Machine-learning estimates, not calculations

We ran ML-r2SCAN+rVV10 on cubic LaMg₃(111) on a cubic PdCu₃(111) substrate and found that its work of separation is 2.97 J/m².
When P42/nmc Nb4O5(101) on Pm-3m NbO(100) is calculated with ML-r2SCAN+rVV10, the work of separation is 2.89 J/m².
When hexagonal Re(0001) on a cubic MgAg(110) substrate is calculated with ML-r2SCAN+rVV10, the work of separation is 2.98 J/m².
We ran ML-r2SCAN+rVV10 on cubic YMg(100) on a cubic PrMg(110) substrate and found that its work of separation is 1.72 J/m².
We ran ML-r2SCAN+rVV10 on I-42m Ag2ZnSnS4(001) on Pa-3 RuS2(100) and found that its work of separation is 0.82 J/m².
When the ZrC(001)/Pd(001) interface is calculated with ML-r2SCAN+rVV10 (remark: this method has passed no lab check, and failed one on pairs that react), the work of separation is 3.25 J/m².
When cubic Al(100) on an orthorhombic LaInO₃(110) substrate is calculated with ML-r2SCAN+rVV10 (remark: this method failed a lab check: work of separation), the work of separation is 1.7 J/m².
When the TiAl-terminated Ti₃AlN(001)/W(110) interface is calculated with ML-r2SCAN+rVV10 (remark: this method has passed no lab check, and failed one on pairs that react), the work of separation is 4.19 J/m².
When cubic ZnTe(110) on a rhombohedral InF₃(101̄4) substrate is calculated with ML-r2SCAN+rVV10, the work of separation is 0.84 J/m².
We ran ML-r2SCAN+rVV10 on orthorhombic PtSi(011) on a hexagonal Hf₂S(101̄0) substrate and found that its work of separation is 2.6 J/m².
We ran ML-r2SCAN+rVV10 on Fm-3m Ac(100) on Im-3m W(110) and found that its work of separation is 2.8 J/m².
We ran ML-r2SCAN+rVV10 on Pbam Ru5Si3(110) on Cmce BaB2Se6(001) (remark: this method failed a lab check: work of separation) and found that its work of separation is 1.65 J/m².
When hexagonal YSi₂(101̄0) on a cubic RbAu(100) substrate is calculated with ML-r2SCAN+rVV10 (remark: this method failed a lab check: work of separation), the work of separation is 1.35 J/m².
We ran ML-r2SCAN+rVV10 on rhombohedral Y₂C(0001) on a rhombohedral Ba₃As₂O₈(0001) substrate (remark: this method failed a lab check: work of separation) and found that its work of separation is 0.52 J/m².
When hexagonal Hf₅Si₃(101̄1) on a cubic Rb₂Se(110) substrate is calculated with ML-r2SCAN+rVV10 (remark: this method failed a lab check: work of separation), the work of separation is 1.01 J/m².
When P4/mbm Ta3B2(111) on Fm-3m Co2MnSi(111) is calculated with ML-r2SCAN+rVV10, the work of separation is 4.81 J/m².
When cubic Nb(110) on a rhombohedral CuInO₂(112̄0) substrate is calculated with ML-r2SCAN+rVV10 (remark: this method failed a lab check: work of separation), the work of separation is 3.02 J/m².
We ran ML-r2SCAN+rVV10 on cubic PtAl(110) on a tetragonal BaTiO₃(110) substrate (remark: this method failed a lab check: work of separation) and found that its work of separation is 1.7 J/m².
When rhombohedral PtCoO₂(0001) on a tetragonal Nb₃Si₂(110) substrate is calculated with ML-r2SCAN+rVV10, the work of separation is 6.71 J/m².
When orthorhombic BiGaO₃(001) on a SiO₂(101) [P4₁2₁2] substrate is calculated with ML-r2SCAN+rVV10, the work of separation is 2.6 J/m².
We ran ML-r2SCAN+rVV10 on cubic InTe(100) on a cubic ThSe(100) substrate and found that its work of separation is 1.28 J/m².
We ran ML-r2SCAN+rVV10 on cubic Nb(110) on a cubic ScS(100) substrate and found that its work of separation is 2.16 J/m².
When cubic ZrN(100) on a rhombohedral Y₂C(0001) substrate is calculated with ML-r2SCAN+rVV10, the work of separation is 1.72 J/m².
When hexagonal Ta₅N₆(0001) on a rhombohedral PdCoO₂(0001) substrate is calculated with ML-r2SCAN+rVV10, the work of separation is 4.85 J/m².
We ran ML-r2SCAN+rVV10 on hexagonal Li₃P(0001) on a rhombohedral CuInO₂(112̄0) substrate and found that its work of separation is 1.42 J/m².
We ran ML-r2SCAN+rVV10 on Fm-3m Cu(100) on I4/mmm SrO2(001) (remark: this method failed a lab check: work of separation) and found that its work of separation is 2.78 J/m².
When Pnnm PtGe2(101) on Fm-3m RbF(100) is calculated with ML-r2SCAN+rVV10 (remark: this method failed a lab check: work of separation), the work of separation is 0.45 J/m².
When orthorhombic CuTe(001) on a monoclinic Ga₄GeO₈(001) substrate is calculated with ML-r2SCAN+rVV10 (remark: this method failed a lab check: work of separation), the work of separation is 0.33 J/m².
When orthorhombic Ni₂Si(001) on a tetragonal NbGa₃(101) substrate is calculated with ML-r2SCAN+rVV10, the work of separation is 3.85 J/m².
We ran ML-r2SCAN+rVV10 on hexagonal V₂AlC(0001) on a rhombohedral ZnTiO₃(0001) substrate (remark: this method failed a lab check: work of separation) and found that its work of separation is 3.07 J/m².
When Pnma ZrPtGe(100) on Cmcm TiSi2(001) is calculated with ML-r2SCAN+rVV10, the work of separation is 3.27 J/m².
We ran ML-r2SCAN+rVV10 on cubic SrHg(110) on a tetragonal Ti₅Se₄(100) substrate and found that its work of separation is 1.01 J/m².